Crystal, Symmetry, System, Method, Remark, Result
Zr3Sb on amorphous SiO2, -, -, ML-r2SCAN, a learned potential made the glass, work per unit area to separate the interface without relaxation 1.21 J/m²
YZr5N6, C2/m, -, ML-r2SCAN, -, estimated bandgap 0.00 eV
"Ia-3 Dy2O3(110) on top of F-43m ScPdSb(110), coincidence cell 2", -, -, ML-r2SCAN+rVV10 with HSE06 band edges, 4f levels left out, valence band offset of Dy2O3 with respect to ScPdSb -3.89 eV
CaCrP2O7, "P-1, triclinic", -, ML-HSE06, -, estimated bandgap 4.31 eV
BaErAgS3, "C2/m, monoclinic", -, ML-HSE06, 4f levels left out, estimated bandgap 1.69 eV
LiBi3Se5, "C2/c, monoclinic", -, ML-r2SCAN+rVV10, -, static k value 87
WMo2C3, "P63/mmc, hexagonal", -, ML-r2SCAN, -, shear modulus 237 GPa
interface between LaTe and N-terminated diamond(111), -, -, ML-r2SCAN, -, interfacial energy 3.67 J/m²
Fr3MoF6(111), "Fm-3m, cubic", -, ML-r2SCAN+U, -, ionisation energy 2.97 eV
Ca24Mg3Cu8Ni9Ge14, "Fm-3m, cubic", -, ML-r2SCAN, -, bulk modulus K 57 GPa
ScIr3Si2, P6/mmm, (30-31) surface, ML-r2SCAN, -, r²SCAN adsorption energy of F -1.68 eV
a-La24.5Zn24.5O30.6N20.4, -, -, ML-r2SCAN+rVV10, a learned potential made the glass, mass per unit volume 5.99 g cm⁻³
CaLa2Cr9, R3m, -, ML-r2SCAN, -, shear modulus 28.1 GPa
Ba2(OH)2ICl(11-20), "P3m1, trigonal", from the bulk band edges, ML-r2SCAN, -, ionisation energy 5.26 eV
Pd2VO6, "P42/mnm, tetragonal", "neutral O vacancy, O-rich", ML-r2SCAN, -, formation enthalpy 1.66 eV
Hf3VSe6, "Cmmm, orthorhombic", -, ML-HSE06, -, estimated bandgap 0.00 eV